Machine-learning estimates, not calculations

[surrogate HSE06] quartz-type GeO2, Nb_Ge-V_Ge pair (remark: shallow levels aren't counted): depth of the -1/-3 level below the CBM = 1.25 eV
[ML-estimated HSE06] A-La2O3, carbon at an oxygen site paired with a fluorine atom at an interstitial site (remark: shallow levels aren't counted): charge transition level (+5/+3) below the conduction band minimum = 2.92 eV
[estimated HSE06] wurtzite ZnO, F on O's site next to Re on Zn's site (remark: shallow levels aren't counted): E_C − ε(+4/+3) = 1.88 eV
[surrogate HSE06] crystalline InGaZnO4, with Ga and Zn ordered in rows, Be on the Zn site paired with Li substituting for Zn (remark: shallow levels aren't counted): distance of the +1/0 level below the conduction band = 2.63 eV